monoclinic AgYPd₆B (Cm, #8); ML-DFT (r2SCAN); G: 45.2 GPa
monoclinic TbAsO₄ (P2₁/c, #14), Tb-on-As antisite defect (TbAs); ML-r²SCAN with HSE06 band edges (remark: further charges may be stable; 4f levels left out); (0/−) charge transition level above the VBM: 2.28 eV
rhombohedral AlSiIr₈Ru₂ (R3, #146); ML-DFT (r2SCAN); G: 162 GPa
non-crystalline 48HfO₂-27TiO₂-25ZrO₂ (mol%); ML-r²SCAN+rVV10 (remark: a learned potential made the glass); modulus of elasticity: 140 GPa
Be5Au on Si(111), with segregated Pt; ML-DFT (r2SCAN); areal energy density of the interface: 0.00 J m⁻²
monoclinic VZnC (P2₁/m, #11); ML-DFT (r2SCAN); formation energy from the elements: -0.33 eV per atom
anosovite-type Ta₃N₅ (110)/cubic Ge (100); ML-r²SCAN+rVV10 with HSE06 band edges; band offset VBM(Ta₃N₅) − VBM(Ge): -1.98 eV
trigonal CdIn₆SiAs₂Se₉ (P3m1, #156); ML-r²SCAN+rVV10; estimated bandgap energy: 0.72 eV